Machine-learning estimates for materials that may not exist (not calculations).

CaCoIrP2 [I-4m2] was studied in ML-DFT (r2SCAN), where its ρ_0λ product equals 21.5 ×10⁻¹⁶ Ω m².

Within ML-DFT (r2SCAN), Zr2Mn3Fe [R-3m] is found to have a ρ_0λ product of 17.7 ×10⁻¹⁶ Ω m².

Within ML-DFT (r2SCAN), tetragonal dititanium carbide (Ti₂C) [P4̄m2] is found to have a ρ_0λ product of 15.4 ×10⁻¹⁶ Ω m².

tetragonal Y₂MnRh₄As₃ [P4̄m2] was studied in ML-DFT (r2SCAN), where its ρ_0λ product equals 32.1 ×10⁻¹⁶ Ω m².

tetragonal CoPd₄Ni₅ [P4/mmm] was studied in ML-DFT (r2SCAN), where its ρ_0λ product equals 6.9 ×10⁻¹⁶ Ω m².

monoclinic MgPtAl [Cm] was studied in ML-DFT (r2SCAN), where its ρ_0λ product equals 14.2 ×10⁻¹⁶ Ω m².

orthorhombic BaAuGa₄ [Cmcm] was studied in ML-DFT (r2SCAN), where its ρ_0λ product equals 18.8 ×10⁻¹⁶ Ω m².

Within ML-DFT (r2SCAN), monoclinic Ni₅O [Cm] is found to have a ρ_0λ product of 13.4 ×10⁻¹⁶ Ω m².

VAl5Pd6 [Cmmm] was studied in ML-DFT (r2SCAN), where its ρ_0λ product equals 17.0 ×10⁻¹⁶ Ω m².

rhombohedral Pd₆MnF₁₂ [R3̄] was studied in ML-r2SCAN+U, where its ρ_0λ product equals 105 ×10⁻¹⁶ Ω m².

rhombohedral Lu₃Sc₃Co₂₂C₈ [R3] was studied in ML-DFT (r2SCAN), where its ρ_0λ product equals 36.0 ×10⁻¹⁶ Ω m².

PrNiAs2 [P21/m] was studied in ML-DFT (r2SCAN), where its ρ_0λ product equals 19.4 ×10⁻¹⁶ Ω m².

tetragonal Fe₂Si₃Ir₃OsRu₃ [P4̄2₁m] was studied in ML-DFT (r2SCAN), where its ρ_0λ product equals 17.0 ×10⁻¹⁶ Ω m².

Within ML-DFT (r2SCAN), hexagonal BaPd₃Y₂ [P6/mmm] is found to have a ρ_0λ product of 17.9 ×10⁻¹⁶ Ω m².

Within ML-DFT (r2SCAN), orthorhombic Ba₄NbAg₃ [Pmm2] is found to have a ρ_0λ product of 36.5 ×10⁻¹⁶ Ω m².

rhombohedral Y₆ScAl₂ [R3m] was studied in ML-DFT (r2SCAN), where its ρ_0λ product equals 41.0 ×10⁻¹⁶ Ω m².

orthorhombic Ac₃MnS₆ [Cmc2₁] was studied in ML-r2SCAN+rVV10, where its ρ_0λ product equals 274 ×10⁻¹⁶ Ω m².

tetragonal FePt₄F [P4/mmm] was studied in ML-DFT (r2SCAN), where its ρ_0λ product equals 10.1 ×10⁻¹⁶ Ω m².

Ca8Ni2Pd [C2/m] was studied in ML-DFT (r2SCAN), where its ρ_0λ product equals 28.1 ×10⁻¹⁶ Ω m².

Within ML-DFT (r2SCAN), orthorhombic Re₆GaIn₅ [Cmmm] is found to have a ρ_0λ product of 17.8 ×10⁻¹⁶ Ω m².

Ga9BiSb3Pd3Au16 [R-3m] was studied in ML-DFT (r2SCAN), where its ρ_0λ product equals 14.1 ×10⁻¹⁶ Ω m².

Within ML-DFT (r2SCAN), tetragonal WCu₄Si₂ [P4₂/mnm] is found to have a ρ_0λ product of 19.1 ×10⁻¹⁶ Ω m².

Within ML-DFT (r2SCAN), cubic LaCoRuSn [F4̄3m] is found to have a ρ_0λ product of 34.6 ×10⁻¹⁶ Ω m².

Within ML-DFT (r2SCAN), Ba2Pt3Ge2 [Pmma] is found to have a ρ_0λ product of 34.8 ×10⁻¹⁶ Ω m².

monoclinic La₃Ag₈V₃ [C2/m] was studied in ML-DFT (r2SCAN), where its ρ_0λ product equals 33.2 ×10⁻¹⁶ Ω m².

rhombohedral Mg₄HfNb₃N₈ [R3̄m] was studied in ML-DFT (r2SCAN), where its ρ_0λ product equals 14.8 ×10⁻¹⁶ Ω m².

Within ML-DFT (r2SCAN), tetragonal La₂Al₄NiRh [I4/m] is found to have a ρ_0λ product of 19.5 ×10⁻¹⁶ Ω m².

cubic AgSc₂S₄ [Fd3̄m] was studied in ML-DFT (r2SCAN), where its ρ_0λ product equals 29.6 ×10⁻¹⁶ Ω m².

orthorhombic NbNiRuZn [Pmmm] was studied in ML-DFT (r2SCAN), where its ρ_0λ product equals 12.3 ×10⁻¹⁶ Ω m².

rhombohedral Ca₄HfIr₃O₁₂ [R3̄m] was studied in ML-DFT (r2SCAN), where its ρ_0λ product equals 64.6 ×10⁻¹⁶ Ω m².

Within ML-DFT (r2SCAN), trigonal ScMgCu₂Co₂ [P3̄m1] is found to have a ρ_0λ product of 16.8 ×10⁻¹⁶ Ω m².

tetragonal CrMo₃Cs₄ [P4/mmm] was studied in ML-DFT (r2SCAN), where its ρ_0λ product equals 54.0 ×10⁻¹⁶ Ω m².